Surrogate-model predictions

Crystal  Space group  Case  Method  Result
monoclinic hafnia  P21/c  Mo atom occupying a Hf lattice site complexed with a W atom occupying a Hf lattice site (Mo_Hf–W_Hf)  ML-estimated HSE06 hybrid DFT  E_b for (Mo_Hf–W_Hf)^4+ formed from Mo_Hf^2+ + W_Hf^2+ (> 0 is attractive) -0.63 eV
baddeleyite (zirconium dioxide)  -  Ga atom occupying a Zr lattice site complexed with an O self-interstitial (Ga_Zr–O_i)  ML-estimated HSE06 hybrid DFT  E_b for (Ga_Zr–O_i)^3- formed from Ga_Zr^1- + O_i^2- (> 0 is attractive) 0.01 eV
beta-gallium(III) oxide  -  Al atom occupying a Ga lattice site complexed with a C atom occupying a Ga lattice site (Al_Ga–C_Ga)  ML-predicted HSE06 hybrid DFT  E_b for neutral defects (> 0 is attractive) 0.05 eV
rhombohedral LAO  -  As atom occupying an Al lattice site complexed with a Ca atom occupying a La lattice site (As_Al–Ca_La)  ML-predicted HSE06 hybrid DFT  E_b for neutral defects (> 0 is attractive) 3.15 eV
ZB gallium(III) arsenide  -  H at an interstitial site complexed with Li at an interstitial site (H_i–Li_i)  ML-HSE06 hybrid DFT  E_b for (H_i–Li_i)^2+ formed from H_i^1+ + Li_i^1+ (> 0 is attractive) -0.23 eV
magnesia  Fm-3m  F atom occupying an O lattice site complexed with a La atom occupying a Mg lattice site (F_O–La_Mg)  ML-estimated HSE06 hybrid DFT  E_b for (F_O–La_Mg)^0 formed from F_O^1+ + La_Mg^1+ + 2 e⁻ (> 0 is attractive) 0.65 eV
anatase titania  I41/amd  Sr atom occupying a Ti lattice site complexed with N at an interstitial site (Sr_Ti–N_i)  estimated HSE06 hybrid DFT  E_b for (Sr_Ti–N_i)^2- formed from Sr_Ti^2- + N_i^0 (> 0 is attractive) 0.29 eV
sapphire (aluminum oxide)  -  Be atom occupying an Al lattice site complexed with a Hf atom occupying an Al lattice site (Be_Al–Hf_Al)  ML-estimated HSE06 hybrid DFT  E_b for (Be_Al–Hf_Al)^1- formed from Be_Al^1- + Hf_Al^0 (> 0 is attractive) 0.4 eV